Estimates, from a fitted model

# ML-estimated Debye temperature θ_D [kelvin]; ML-estimated formation enthalpy [eV/atom]; ML-estimated bulk modulus [gigapascals]; ML-estimated volume per atom [Å³]
SrAs2S2: 242, -1.06, 33, 25.0
Pr1.84Tb0.16Mn17C1.77: 373, -0.14, 110, 13.66
CaCu1.83Ni0.03P2: 348, -0.67, 90, 15.91
HoAl3P6Pd3: 369, -0.77, 120, 16.86
LaOs4Ge12 (space group Im-3): 338, -0.25, 140, 17.43
SrPdGe (space group P2_13): 222, -0.79, 69, 23.9
FeAs1.08Se0.92 (space group Pnnm): 482, -0.35, 110, 15.93
ZnTiNi2As2: 333, -0.58, 120, 14.55
Li6Eu3Mn6Sb8: 225, -0.65, 36, 23.4
NdBa4Sb12: 183, -0.74, 35, 33.1
NaAl0.99Ba0.01Ge: 287, -0.29, 38, 21.7
FeNbS: 455, -0.73, 170, 13.99
Tb2LuAg3Ge3: 301, -0.68, 90, 20.1
AlCrGaAs4: 303, -0.33, 62, 20.9
Cu0.0495Ag0.0005ZrTe3: 185, -0.85, 40, 28.9
TlSi2: 221, 0.16, 62, 21.5
BaLiAs: 263, -1.11, 37, 26.9
Al8CeCu4: 437, -0.32, 110, 15.75
Nb3Si0.009Sn0.891 (space group Pm-3n): 232, -0.16, 160, 18.43
F2Ir: 250, -1.27, 130, 12.85
SrMg(GeO3)2: 467, -2.59, 100, 12.48
Cu0.8Li0.2S2: 360, -0.30, 69, 17.24
TlSn2InSe6: 161, -0.47, 24, 28.5
CuNi2Se2: 257, -0.30, 90, 15.64